Neural-network predictions for known or invented materials (not simulated directly).

Task: estimate the ML-r2SCAN result for V3Fe2Ni16Sb5 (Cm).
Answer: reflectivity (550 nm) 59.5 %

Q: What does ML-r2SCAN give for SnMgPd4Al2 (R-3m)?
A: The ρλ is 10.8 ×10⁻¹⁶ Ω m².

Q: What does ML-r2SCAN shifted to the HSE06 gap give for CaCeSb2O8 (I-4m2, no. 119)?
A: The index of refraction n for 589 nm light is 2.06.

Task: estimate the ML-r2SCAN+rVV10 result for Nb2TeSe8 (I422, no. 97).
Answer: average interband dielectric loss factor ε″ over the 800–2500 nm band 10.7

Q: What does ML-r2SCAN+rVV10 give for Ca4PtBiO (I4mm, no. 107)?
A: The color coordinate L* is 62.4.

Q: What does ML-r2SCAN give for Sn2RuAs6 (Pbam, no. 55)?
A: The C66 is 43.9 GPa.

Q: What does ML-r2SCAN give for La2Ag3Ga4Al (P-4m2, no. 115)?
A: The ωp,max is 5.01 eV.

Task: estimate the ML-r2SCAN+U result for Ag3CrF6 (Pmn2_1, no. 31).
Answer: max. atomic moment 2.45 μB

Task: estimate the ML-r2SCAN + SOC result for Sr2EuSb3Pb2O13 (Pnna, no. 52).
Answer: conduction-band spin-splitting coefficient α 0.0000 eV Å

Task: estimate the ML-r2SCAN result for TiMoN2 (Cmc2_1, no. 36).
Answer: SOC-corrected formation energy -1.24 eV/atom

Q: What does ML-r2SCAN + SOC give for Ti3H10CaCl2N2O4 (P-1, no. 2)?
A: The VB spin-splitting coefficient α is 0.0000 eV Å.

Q: What does ML-r2SCAN + SOC give for NH4CsI2 (I4_1/amd, no. 141)?
A: The spin-splitting energy ΔE (CB) is 0.0 meV.

Task: estimate the ML-r2SCAN + SOC result for Ca2PaScAs4 (P2/m, no. 10).
Answer: VB spin-splitting coefficient α 0.0000 eV Å

Q: What does ML-r2SCAN give for BaMo2SeO9 (P2_1, no. 4) (300 K)?
A: The % of heat-carrying phonon scattering from 4ph processes is 16.0.

Task: estimate the ML-r2SCAN result for the (001) surface of Er2Cu2O5 (Pna21) (from the bulk band edges) (remark: 4f levels left out).
Answer: conduction band minimum below the vacuum level 4.06 eV

Task: estimate the ML-r2SCAN result for Hf2PtCu (Amm2).
Answer: SOC-corrected formation energy -0.67 eV/atom

Task: estimate the ML-r2SCAN result for BaLa12Sc10ZrO36 (P1, no. 1).
Answer: volume per atom 13.8 Å^3/atom

Q: What does ML-r2SCAN give for MgAl2Ge2 (P-3m1, no. 164)?
A: The energy of cohesion is 3.46 eV/atom.

Q: What does ML-r2SCAN+rVV10 give for Tb6ThTi3Se12 (Pm, no. 6)?
A: The universal anisotropic index is 0.43.

Task: estimate the ML-r2SCAN result for AgNi3Zn2 (P6_3/mmc, no. 194).
Answer: volume-normalized absorption cross section of a small nanosphere in water (700–1350 nm) 4.98 μm²/μm³

Task: estimate the ML-r2SCAN+U+rVV10 result for TiMoO2(PO4)2 (P4/n, no. 85).
Answer: E-modulus 118 GPa

Q: What does ML-r2SCAN give for NbAg2Pd3 (Cmmm, no. 65)?
A: The reflectivity (650 nm) is 59.4 %.

Task: estimate the ML-r2SCAN result for Nd3InGaSn2 (Imm2) (remark: 4f levels left out).
Answer: predicted E_gap with SO coupling 0.00 eV

Q: What does ML-r2SCAN+rVV10 shifted to the HSE06 gap give for K3VPo3Se (R3m, no. 160)?
A: The absorption threshold for vertical transitions at α = 1 μm⁻¹ is 1.24 eV.